Within ML-r²SCAN+rVV10 with HSE06 band edges, Rb<sub>2</sub>O(111) on a K<sub>2</sub>SiF<sub>6</sub>(111) substrate is found to have a hole barrier from Rb<sub>2</sub>O into K<sub>2</sub>SiF<sub>6</sub> of 6.62 eV.

cubic GaN(110) on a Sr<sub>3</sub>V<sub>2</sub>O<sub>8</sub>(0001) substrate was studied in ML-r²SCAN+rVV10 with HSE06 band edges, where its hole barrier from GaN into Sr<sub>3</sub>V<sub>2</sub>O<sub>8</sub> equals 2.12 eV.

cubic HfO<sub>2</sub>(111) on an Y<sub>6</sub>WO<sub>12</sub>(10-11) substrate was studied in ML-r²SCAN+rVV10 with HSE06 band edges, where its hole barrier from HfO<sub>2</sub> into Y<sub>6</sub>WO<sub>12</sub> equals 0.16 eV.

HgCdO<sub>2</sub>(11-1) on a GeAsSe(001) substrate was studied in ML-r²SCAN+rVV10 with HSE06 band edges, where its hole barrier from HgCdO<sub>2</sub> into GeAsSe equals 0.01 eV.

Within ML-r²SCAN+rVV10 with HSE06 band edges, P4/nmm LaOBr(001) on Pm-3m SrZrO3(100) is found to have a hole barrier from LaOBr into SrZrO<sub>3</sub> of -2.15 eV.

Within ML-r²SCAN+rVV10 with HSE06 band edges, rhombohedral Al<sub>2</sub>O<sub>3</sub>(01-12) on a TeO<sub>2</sub>(110) substrate, coincidence cell 3 is found to have a hole barrier from Al<sub>2</sub>O<sub>3</sub> into TeO<sub>2</sub> of -1.10 eV.

ScPtSb(110) on a Si(110) substrate, coincidence cell 2 was studied in ML-r²SCAN+rVV10 with HSE06 band edges, where its hole barrier from ScPtSb into Si equals 0.59 eV.

Rb<sub>2</sub>O(100) on a GaAs(100) substrate was studied in ML-r²SCAN+rVV10 with HSE06 band edges, where its hole barrier from Rb<sub>2</sub>O into GaAs equals 0.02 eV.

RbHoS<sub>2</sub>(11-20) on a Rb<sub>2</sub>CaH<sub>4</sub>(001) substrate was studied in ML-r²SCAN+rVV10 with HSE06 band edges (remark: 4f levels left out), where its hole barrier from RbHoS<sub>2</sub> into Rb<sub>2</sub>CaH<sub>4</sub> equals 0.68 eV.

Fm-3m ZrO2(110) on Fm-3m CaF2(111) was studied in ML-r²SCAN+rVV10 with HSE06 band edges, where its hole barrier from ZrO<sub>2</sub> into CaF<sub>2</sub> equals 3.10 eV.

Within ML-r²SCAN+rVV10 with HSE06 band edges, NaAlF<sub>4</sub>(010) on a MgBe<sub>2</sub>N<sub>2</sub>(0001) substrate is found to have a hole barrier from NaAlF<sub>4</sub> into MgBe<sub>2</sub>N<sub>2</sub> of -5.57 eV.

Within ML-r²SCAN+rVV10 with HSE06 band edges, RbPrSe<sub>2</sub>(10-11) on a ZrGeO<sub>4</sub>(001) substrate (remark: 4f levels left out) is found to have a hole barrier from RbPrSe<sub>2</sub> into ZrGeO<sub>4</sub> of 3.20 eV.

Ar(111) on a cubic C(111) substrate was studied in ML-r²SCAN+rVV10 with HSE06 band edges, where its hole barrier from Ar into C equals -3.63 eV.

PbF<sub>2</sub>(110) on a CuGaSe<sub>2</sub>(110) substrate was studied in ML-r²SCAN+rVV10 with HSE06 band edges, where its hole barrier from PbF<sub>2</sub> into CuGaSe<sub>2</sub> equals -2.88 eV.

Within ML-r²SCAN+rVV10 with HSE06 band edges, GaS(0001) on a ScPtSb(100) substrate is found to have a hole barrier from GaS into ScPtSb of -2.18 eV.

Within ML-r²SCAN+rVV10 with HSE06 band edges, BaO<sub>2</sub>(001) on an orthorhombic BaTiO<sub>3</sub>(010) substrate is found to have a hole barrier from BaO<sub>2</sub> into BaTiO<sub>3</sub> of 0.97 eV.